Estimates, from a fitted model

# ML-estimated refraction index; ML-estimated characteristic Debye temperature [K]; ML-estimated volume per atom [Å³]; ML-estimated band-gap energy [eV]; ML-estimated highest zone-center phonon frequency [wavenumbers]
rhombohedral Mn0.94Fe0.06Bi2Te4 (R-3m, rhombohedral), 5.90 155 32 0.16 149
Na6YB3O9, 1.58 477 12.0 5.26 1335
Ga0.9Y0.1HO2, 1.81 539 8.9 5.08 2174
hexagonal Al0.59In0.41N (P63mc, hexagonal), 2.30 594 12.2 3.13 767
Cs2TeF6, 1.48 153 21 5.15 535
Na4Li2Si6O15, 1.52 542 12.4 7.04 1135
rhombohedral Ca1.03Mg0.115Mn0.84Zn0.0001Fe0.0148C2O6 (R-3, rhombohedral), 1.69 513 11.1 4.49 1442
Zn0.6Mg0.4F2 (P42/mnm), 1.45 477 11.2 9.06 550
HoScS3, 2.72 318 21 2.13 358
CaRh2F8, 1.66 302 13.2 2.85 605
SnGeO4, 1.98 614 10.6 3.98 852
Sc4MgO7, 1.96 675 11.5 6.02 696
N2Li12CuBr4O2, 1.84 388 14.1 2.98 770
Tb6Pr2H6O15, 1.92 380 11.9 4.86 2034
CaVH4O5F, 1.68 413 10.4 3.83 2870
K9Ca3Sb5, 2.80 192 39 1.32 180
Ba3Tb2O5F2, 1.86 317 18.0 4.96 577
monoclinic K2ZnCr2O8 (P21/c, monoclinic), 1.84 301 16.1 2.32 941
VI6Cl2O2, 2.75 117 32 1.09 789
rhombohedral Na8CeO6 (R-3, rhombohedral), 1.74 456 14.2 3.26 478
Ni(HS)2, 2.39 311 13.1 1.75 2448
Sr2CsIO6, 1.79 312 16.5 3.63 727
Li2Cd2S3O12, 1.61 368 12.2 5.62 1258
hexagonal CsSeCl3 (P63/mmc, hexagonal), 1.81 130 32 2.62 335
Cu(NH3)2Br2, 1.82 227 12.5 2.70 2924
Al2O12Sr3Ti3, 2.09 610 11.6 3.55 837
Na3SrAsPbO7, 1.77 338 14.1 2.89 762
Ta2Zn4O9, 2.04 390 11.5 4.26 811
tetragonal NbO1.85S0.15 (I41/a, tetragonal), 3.01 543 12.1 0.62 774
Rb3MnBr5, 1.64 139 36 4.75 173
K2Sr2Cr3O12, 1.85 308 15.5 2.48 962
Zn0.986Te0.1887S0.5663Sb0.259, 2.81 278 23 1.42 314